Estimates, from a fitted model

# ML-estimated band gap [eV]; ML-estimated Young's modulus [GPa]; ML-estimated average volume per atom [Å³]; ML-estimated bulk modulus [GPa]; ML-estimated formation enthalpy [eV per atom]
EuIr4In2Ge3.98P0.02, 0.24, 169, 18.7, 143, -0.54
Bi2GeTe4Zn (I-4), 0.29, 43.6, 30, 34.4, -0.28
HKSe3Sn, 2.1, 20.2, 28, 14.4, -0.60
BaSr4Au2N0.48O7.52, 2.3, 84, 16.9, 82, -2.2
Sn0.8Mn0.2O2 (P42/mnm), 3.0, 258, 11.4, 212, -1.9
CrDySe3, 0.61, 95, 21, 80, -1.4
OSe, 3.1, 27.5, 18.8, 18.6, -0.55
LuIn(FeO3)2 (P63cm), 1.8, 191, 11.9, 177, -2.3
AgBiF6Rb2, 3.6, 36.6, 19.3, 43.4, -2.4
BC4CsO8, 4.4, 30.0, 13.7, 21.3, -1.6
BOBr0.32I0.68 (P4/nmm), 4.5, 21.0, 23, 13.2, -1.5
Mn2O4Ru (I4_1/amd), 1.6, 120, 11.4, 146, -1.7
Ca5O6Zn, 5.6, 175, 13.2, 121, -3.0
Sm0.25Y0.75F3, 9.8, 121, 12.9, 97, -4.4
Lu0.002In0.999Se0.999, 1.3, 37.8, 29, 31.1, -0.61
Li8N2S, 2.8, 98, 11.1, 50, -0.73
PbBr0.05Cl0.95F, 4.8, 44.6, 20, 47.7, -1.9
SnS0.15Te0.85, 0.29, 55, 31, 38.1, -0.33
La2O5W, 0.9, 151, 14.9, 135, -3.2
As7Cs3S18Sr3, 2.4, 27.2, 27, 18.5, -0.9
Si0.38Ge0.62O2, 6.2, 86, 13.0, 49.8, -2.4
Cs2SnAs0.06P1.94Se6, 2.0, 19.3, 32, 14.7, -0.67
Bi6O19Re2Sc2, 2.1, 103, 13.8, 76, -1.9
Cl2CsH3NiO2, 4.0, 28.4, 16.5, 21.2, -1.4
CaCu2.95Mg0.05Ti4O12, 1.6, 268, 10.0, 212, -2.6
BrGdSe, 3.0, 41.0, 30, 31.8, -2.1
Ba0.97Hg0.03Te, 3.1, 44.6, 42, 32.5, -2.0
Cs9Bi12.96Y0.04S24, 1.3, 35.6, 31, 25.4, -0.72
BrClGe (Pmmn), 3.6, 21.8, 28, 17.0, -0.76
KLi0.95Na0.05Te, 3.0, 30.0, 30, 20.7, -1.2
Cd0.49Cu0.51O, 1.6, 116, 11.8, 122, -1.0
N9SmZr6, 1.7, 298, 12.5, 202, -1.8